Rough figures, taken from calculations and perturbed at random

Q: What does approximate HSE06 give for a complex of Si on the Ga site and a V_In vacancy in crystalline InGaZnO4, with Ga and Zn ordered in rows (remark: Si_Ga–v_In can rearrange into a lower defect)?
A: The transition level above valence band (-1/-2) is 0.93 eV.

Q: What does approximate HSE06 give for Sn occupying one Hf site in the first coordination shell of a single N interstitial in baddeleyite-type HfO2?
A: The E(0/-1) − E_VBM is 2.68 eV.